* Cr3Nb2(110) surface (space group I4/mmm, No. 139): ML-r²SCAN+rVV10 E_vac − EF 4.64 eV
* crystalline YZrN2 on a ZrO2 substrate: ML-r²SCAN (remark: a learned potential made the glass) ideal work of separation with unrelaxed surfaces 2.64 J/m2
* Cs8Pb9Au3 (space group Pa-3, No. 205): ML-r²SCAN formation enthalpy -0.35 eV atom⁻¹
* MgGeO3 (space group P21/c), (010) surface, from the bulk band edges: ML-HSE VBM depth below vacuum 8.24 eV
* amorphous Al36.5Zr1.6La1.6O60.3: ML-r²SCAN+rVV10 (remark: a learned potential made the glass) ρ 3.47 g/cm3
* NaAg3Hg2Ge2S8 (space group P-4, No. 81): ML-r²SCAN hole effective mass mp* 1.23 m₀
* amorphous Te19.5Ti8.3Pb8.3O63.9: ML-r²SCAN+rVV10 (remark: a learned potential made the glass) ρ 5.90 g/cm3
* SbAgMgS3 (space group P21/m, No. 11): ML-r²SCAN hole effective mass mp* 0.94 m₀
* Na9VCu3F21 (space group R-3, No. 148): ML-r²SCAN+U formation enthalpy -2.65 eV atom⁻¹
* orthorhombic P (010) deposited on monoclinic Zn3Mo2O9 (001): ML-r²SCAN+rVV10 with HSE06 band edges barrier height for holes going from P to Zn3Mo2O9 2.49 eV
* Rb3KZn2C2 (space group Pm, No. 6): ML-r²SCAN average electron effective mass 0.67 m₀
* Sr2CoGe2O7 (space group P-421m), Sr migration by the vacancy mechanism, charge: 2, path: the easiest: ML-r²SCAN+U on a learned potential's paths migration barrier 1.11 eV
* Ta5WMo6 (space group Immm, No. 71): ML-r²SCAN compression modulus 251 GPa
* LiBeP (space group F-43m): ML-r²SCAN+rVV10 G 73 GPa
* C13H14INO3Se (space group P-1): ML-r²SCAN+rVV10 estimated bandgap energy 2.91 eV
* UGeNb2O10 (space group Fddd, No. 70): ML-r²SCAN optical permittivity ε_opt 4.61
* amorphous arsenic-selenium (35 at.% As and 65 at.% Se): an ML model of a learned potential ρ 4.23 g/cm3
* amorphous SiO2/HfO2 with an oxide layer of 75% Sr and 25% Dy: ML-r²SCAN (remark: a learned potential made the glass; this method failed a lab check; the HfO2 is largely crystalline) ΔVT -1.004 V
* trigonal MgBr2 (0001) deposited on tetragonal CuInS2 (101): ML-r²SCAN+rVV10 with HSE06 band edges barrier height for holes going from MgBr2 to CuInS2 -2.06 eV
* CuGa2SeS3 (space group P1, No. 1): ML-HSE estimated bandgap energy 0.00 eV
* OsCaTiNbO6 (space group F-43m): ML-r²SCAN+U formation enthalpy -2.62 eV atom⁻¹
* titanium disilicide(001) surface (space group C2/m, No. 12): an ML model of the study of adsorption in HSE06+D4 (starting from r²SCAN's structures) HSE06-D4 Ead of H -0.39 eV
* CsKFe2Br8 (space group P-1): ML-r²SCAN+U+rVV10 formation enthalpy -1.13 eV atom⁻¹
* Co3S (space group Cmcm, No. 63): ML-r²SCAN ρ(300 K) 32.6 uOhm cm